Read every value below as a machine-learned estimate of what the stated method would give, not as a calculation or measurement. Some random noise has been added.

Property: relaxed interfacial work of separation; system: the Cu3Au(111)-on-rutile-type IrO2(110) interface carrying 6.7 atoms/nm² of Cl (remark: this method has passed no lab check, and failed one on pairs that react); ML-estimated r2SCAN+rVV10 value: 0.8 J/m2.
For an overlayer of Cu(111) on rutile-type IrO2(101) with O impurities at 2.0e14 cm⁻² at the buried interface (remark: this method has passed no lab check, and failed one on pairs that react), ML-estimated r2SCAN+rVV10 gives the relaxed work of separation (impurity left on the energetically preferred surface) as 2.5 J/m2.
For a system consisting of the N-on-Si substitution at the buried interface of amorphous Tm0.7Al0.3O0.91N0.39-covered SiGe3(001) (remark: an idealized interface; a learned potential made the glass), the ML-estimated r2SCAN solute segregation energy (energy with the dopant at its preferred interface site less that with it in the semiconductor) is about -2.51 eV.
Our ML-estimated r2SCAN estimate of the dopant segregation energy (positive if the dopant prefers the semiconductor interior to every interface site) for YGa on Si(111) with the O_i defect at the interface (remark: an idealized interface) is -1.9 eV.
In this work, the association energy (energy released on pairing, with all species neutral) for a pair of adjacent defects in SiGe, ordered as zinc blende (the real alloy is random) comprising an empty Si lattice site and Pt on the Ge sublattice at the ML-estimated HSE06 level is 1.8 eV.
In the case of the AgMg(110)/CuAl2-type W2B(101) interface after the addition of 13.2 C atoms per square nanometre (remark: this method has passed no lab check, and failed one on pairs that react), the relaxed film-substrate work of separation from ML-estimated r2SCAN+rVV10 is about 2.02 J/m².
Turning to Ga(010)/Sr-ended cubic perovskite-type SrVO3(001) with 6.9 C atoms per square nanometre between film and substrate (remark: not checked against measurements), the ML-estimated r2SCAN separation energy per unit area (after relaxation, impurity kept on the side that minimizes the energy) amounts to about 0.6 J/m².
The ML-estimated r2SCAN functional places the interfacial segregation energy for the TaB/Si(110) heterointerface hosting an interstitial Cr atom (remark: an idealized interface) at -1.9 eV.
The segregation energy obtained with ML-estimated r2SCAN for the Hf_i defect at the buried interface of PtGe2-covered Si(001) (remark: an idealized interface) is -2.66 eV.
